Surrogate-model predictions

Q: What does surrogate hybrid DFT (HSE06) give for Ga on Zr's site next to interstitial Cu in monoclinic ZrO2 (P21/c)?
A: The binding energy (isolated defects minus complex) for Ga_Zr⁻¹ + Cuᵢ⁻¹ + e⁻ -> (Ga_Zr-Cuᵢ)⁻³ is 0.58 eV.

Task: estimate the ML-estimated hybrid DFT (HSE06) result for interstitial Cu complexed with interstitial H in Ge.
Answer: binding energy (isolated defects minus complex) for Cuᵢ⁺¹ + Hᵢ⁻¹ -> (Cuᵢ-Hᵢ)⁰ 1 eV

Q: What does ML-hybrid DFT (HSE06) give for N on O's site next to interstitial Fe in alpha-quartz SiO2 (P3221)?
A: The binding energy (isolated defects minus complex) for N_O⁰ + Feᵢ⁺² -> (N_O-Feᵢ)⁺² is 1.21 eV.

Q: What does estimated hybrid DFT (HSE06) give for Hf on the Si site complexed with the Si vacancy in beta-Si₃N₄ (No. 176)?
A: The binding energy (isolated defects minus complex) for Hf_Si⁰ + V_Si⁻¹ -> (Hf_Si-V_Si)⁻¹ is 1.49 eV.

Q: What does ML-hybrid DFT (HSE06) give for Br on the O site complexed with N on the O site in MgO?
A: The binding energy (isolated defects minus complex) for Br_O⁺¹ + N_O⁺¹ -> (Br_O-N_O)⁺² is 0.26 eV.

Q: What does ML-hybrid DFT (HSE06) give for F on the O site complexed with interstitial Li in ZnO?
A: The binding energy (isolated defects minus complex) for F_O⁺¹ + Liᵢ⁺¹ -> (F_O-Liᵢ)⁺² is -0.54 eV.

Task: estimate the ML-estimated hybrid DFT (HSE06) result for Ba on the Al site complexed with interstitial Mn in theta-Al₂O₃.
Answer: binding energy (isolated defects minus complex) for EF at the CBM 0.12 eV

Q: What does estimated hybrid DFT (HSE06) give for interstitial Fe complexed with interstitial Ni in hexagonal La₂O₃ (No. 164)?
A: The binding energy (isolated defects minus complex) for Feᵢ⁺² + Niᵢ⁺² -> (Feᵢ-Niᵢ)⁺⁴ is -0.27 eV.

Q: What does ML-hybrid DFT (HSE06) give for B on C's site next to Pd on C's site in 3C-SiC (F-43m)?
A: The binding energy (isolated defects minus complex) for B_C⁺¹ + Pd_C⁺² -> (B_C-Pd_C)⁺³ is 0.92 eV.

Task: estimate the estimated hybrid DFT (HSE06) result for interstitial Be complexed with interstitial Cu in cubic BN.
Answer: binding energy (isolated defects minus complex) for Beᵢ⁰ + Cuᵢ⁺¹ -> (Beᵢ-Cuᵢ)⁺¹ 1.93 eV

Q: What does ML-predicted hybrid DFT (HSE06) give for Cu on the Hf site complexed with the O vacancy in monoclinic HfO₂?
A: The binding energy (isolated defects minus complex) for neutral pair from neutral constituents is 6.97 eV.

Q: What does estimated hybrid DFT (HSE06) give for Be on the Si site complexed with Te on the O site in hafnon (HfSiO₄)?
A: The binding energy (isolated defects minus complex) for EF at the CBM is -0.26 eV.

Q: What does ML-hybrid DFT (HSE06) give for Be on the Ti site complexed with Ca on the Ti site in rutile TiO₂ (No. 136)?
A: The binding energy (isolated defects minus complex) for Fermi level at the host's own trapped hole's level is 1 eV.

Q: What does surrogate hybrid DFT (HSE06) give for Br on the O site complexed with Y on the In site in bixbyite In₂O₃ (No. 206)?
A: The binding energy (isolated defects minus complex) for Br_O⁺¹ + Y_In⁰ -> (Br_O-Y_In)⁺¹ is -0.05 eV.

Task: estimate the estimated hybrid DFT (HSE06) result for Sn on the B site complexed with interstitial Ni in cubic BAs.
Answer: binding energy (isolated defects minus complex) for Sn_B⁺¹ + Niᵢ⁰ -> (Sn_B-Niᵢ)⁺¹ -0.06 eV

Q: What does ML-hybrid DFT (HSE06) give for In on the Sn site complexed with Li on the Sn site in cassiterite (SnO₂)?
A: The binding energy (isolated defects minus complex) for In_Sn⁻¹ + Li_Sn⁰ -> (In_Sn-Li_Sn)⁻¹ is 0.68 eV.

Task: estimate the ML-hybrid DFT (HSE06) result for C on the Si site complexed with interstitial Be in zinc-blende Si₀.₅Ge₀.₅ (No. 216) (an ordered alloy).
Answer: binding energy (isolated defects minus complex) for neutral pair from neutral constituents 0.67 eV

Q: What does surrogate hybrid DFT (HSE06) give for Mg on Si's site next to interstitial Li in diamond cubic Si (Fd-3m)?
A: The binding energy (isolated defects minus complex) for Mg_Si⁰ + Liᵢ⁺¹ -> (Mg_Si-Liᵢ)⁺¹ is 0.53 eV.

Task: estimate the ML-hybrid DFT (HSE06) result for Na on the Ga site complexed with W on the Ga site in GaN.
Answer: binding energy (isolated defects minus complex) for Na_Ga⁻² + W_Ga⁺² -> (Na_Ga-W_Ga)⁰ 2.06 eV

Task: estimate the estimated hybrid DFT (HSE06) result for Be on Ga's site next to Cd on Ga's site in zinc-blende GaP (F-43m).
Answer: binding energy (isolated defects minus complex) for EF at the CBM -0.29 eV

Task: estimate the estimated hybrid DFT (HSE06) result for Se on the O site complexed with Sr on the Hf site in ordered Hf₀.₅Zr₀.₅O₂ (No. 7) (an ordered alloy).
Answer: binding energy (isolated defects minus complex) for Se_O⁺⁴ + Sr_Hf⁰ -> (Se_O-Sr_Hf)⁺⁴ 2.61 eV

Task: estimate the surrogate hybrid DFT (HSE06) result for Na on the Al site complexed with the Al vacancy in rhombohedral perovskite LaAlO₃.
Answer: binding energy (isolated defects minus complex) for neutral pair from neutral constituents 1.47 eV

Task: estimate the ML-predicted hybrid DFT (HSE06) result for Ti on the Ga site complexed with interstitial F in monoclinic Ga₂O₃.
Answer: binding energy (isolated defects minus complex) for Ti_Ga⁰ + Fᵢ⁻¹ -> (Ti_Ga-Fᵢ)⁻¹ 0.32 eV

Task: estimate the ML-predicted hybrid DFT (HSE06) result for Ag on Ga's site next to Zn on Ga's site in zinc-blende GaAs (F-43m).
Answer: binding energy (isolated defects minus complex) for neutral pair from neutral constituents 0.17 eV